1. Y(CO3)(OH) [P212121], O vacancy: ML-HSE06 hybrid DFT (remark: further charges may be stable) (+1/0) charge transition level above the VBM 3.20 eV
2. cubic bismuth(III) oxide (Bi<sub>2</sub>O<sub>3</sub>) [I-43d], Bi interstitial (Bi<sub>i</sub>): ML-HSE06 hybrid DFT (remark: further charges may be stable) (+1/0) charge transition level above the VBM 2.73 eV
3. cubic Cu<sub>3</sub>Sb<sub>4</sub>Y<sub>3</sub> [I-43d], Mg replacing Cu (Mg<sub>Cu</sub>): ML-r2SCAN with HSE06 band edges (remark: further charges may be stable) (+1/0) charge transition level above the VBM 0.60 eV
4. monoclinic C<sub>2</sub>N<sub>2</sub>Se<sub>2</sub>Sr [C2/c], H interstitial defect (H<sub>i</sub>): ML-r2SCAN with HSE06 band edges (remark: further charges may be stable) (+1/0) charge transition level above the VBM 1.90 eV